an ML model of a dielectric-dependent hybrid + spin-orbit coupling gives a β-Al0.75In0.5Ga0.75O3/β-(AlxIn1−x)2O3 (x = 0.75) heterostructure grown on β-Al1.25In0.5Ga0.25O3(010) (remark: this method failed a lab check) a hole barrier from the first layer into the second of 0.28 eV.
an ML model of a dielectric-dependent hybrid + spin-orbit coupling predicts that BiScO3/PbTiO3 on Ba0.5Pb0.5TiO3(001) (remark: this method failed a lab check) has a hole barrier from the first layer into the second of -0.22 eV.